Estimated by a model fitted to DFT

Ti6O(0001) on a PdGe(101) substrate / ML-r²SCAN+rVV10 / work of separation: 3.82 J/m²
bcc W(110) on a HfSe3(001) substrate / ML-r²SCAN+rVV10 (remark: this method failed a lab check: work of separation) / work of separation: 1.81 J/m²
P63/mmc Be(10-11) on Pm-3m YbIn(110) / ML-r²SCAN+rVV10 / work of separation: 2.23 J/m²
P4/mmm BaNb7O9(001) on P-6m2 TaN(10-10) / ML-r²SCAN+rVV10 / work of separation: 1.94 J/m²
P63/mmc MoSe2(0001) on P63mc CdBr2(0001) [4H polytype] / ML-r²SCAN+rVV10 / work of separation: 0.21 J/m²
W2B(001) on a Ca2ZnN2(001) substrate / ML-r²SCAN+rVV10 (remark: this method failed a lab check: work of separation) / work of separation: 2.44 J/m²
Fm-3m Ni(111) on I-43d Y2C3(110) / ML-r²SCAN+rVV10 / work of separation: 2.74 J/m²
MgAl2O4(110) on a LaRhO3(001) substrate / ML-r²SCAN+rVV10 / work of separation: 2.94 J/m²
V3Sb(100) on a Pd(100) substrate / ML-r²SCAN+rVV10 / work of separation: 4.41 J/m²
CdTe(110) on a MnF2(110) substrate / ML-r²SCAN+rVV10 / work of separation: 0.38 J/m²
P42/mnm RuO2(110) on Fm-3m Li2Se(110) / ML-r²SCAN+rVV10 (remark: this method failed a lab check: work of separation) / work of separation: 1.13 J/m²
Pmn21 Ag3PS4(010) on P6/mmm Li3N(11-20) / ML-r²SCAN+rVV10 / work of separation: 1.42 J/m²
VB2(10-12) on a Ta2Si(101) substrate / ML-r²SCAN+rVV10 / work of separation: 4.52 J/m²
NbGe2(10-11) on an YCu5(11-21) substrate / ML-r²SCAN+rVV10 / work of separation: 2.92 J/m²
PdCoO2(01-12) on an In4Se3(010) substrate / ML-r²SCAN+rVV10 (remark: this method failed a lab check: work of separation) / work of separation: 0.66 J/m²
P212121 GeF2(100) on P42/mbc SeO2(100) / ML-r²SCAN+rVV10 / work of separation: 0.31 J/m²
rhombohedral Ga2O3(0001) on a MgI2(0001) substrate / ML-r²SCAN+rVV10 / work of separation: 0.32 J/m²
I4/mcm Ta2Ni(110) on P42/mbc SeO2(100) / ML-r²SCAN+rVV10 (remark: this method failed a lab check: work of separation) / work of separation: 6.52 J/m²
I4/m Nb21S8(100) on P63/mmc ScAl3C3(0001) / ML-r²SCAN+rVV10 (remark: this method failed a lab check: work of separation) / work of separation: 2.78 J/m²
Cmc21 Ag2GeS3(100) on Fm-3m PbTe(110) / ML-r²SCAN+rVV10 / work of separation: 0.43 J/m²
Pd3B(001) on a BeTe(110) substrate / ML-r²SCAN+rVV10 (remark: this method failed a lab check: work of separation) / work of separation: 1.36 J/m²
PdCoO2(01-15) on a Nb3Ge(100) substrate / ML-r²SCAN+rVV10 / work of separation: 4.54 J/m²
BaMoO3(110) on a SrTiO3(110) substrate / ML-r²SCAN+rVV10 (remark: this method failed a lab check: work of separation) / work of separation: 3.27 J/m²
HfSi(001) on a Pt2Si3(0001) substrate / ML-r²SCAN+rVV10 / work of separation: 3.12 J/m²
CaCN2(01-12) on a Sc2Se3(001) substrate / ML-r²SCAN+rVV10 / work of separation: 1.03 J/m²
ZrMo2(100) on a NbP(001) substrate / ML-r²SCAN+rVV10 / work of separation: 4.74 J/m²
Ni(100) on a CaAgAs(0001) substrate / ML-r²SCAN+rVV10 (remark: this method failed a lab check: work of separation) / work of separation: 1.44 J/m²
NaLuS2(0001) on a CdBr2(0001) substrate / ML-r²SCAN+rVV10 / work of separation: 0.28 J/m²
PrCd(111) on a NaTmS2(10-14) substrate / ML-r²SCAN+rVV10 (remark: this method failed a lab check: work of separation) / work of separation: 1.12 J/m²
Ag(110) on a KYS2(0001) substrate / ML-r²SCAN+rVV10 (remark: this method failed a lab check: work of separation) / work of separation: 0.3 J/m²
TaN(10-10) (P-6m2) on a Lu2O3(100) substrate / ML-r²SCAN+rVV10 (remark: this method failed a lab check: work of separation) / work of separation: 1.38 J/m²
ErMg(110) on a CaF2(111) substrate / ML-r²SCAN+rVV10 (remark: this method failed a lab check: work of separation) / work of separation: 0.62 J/m²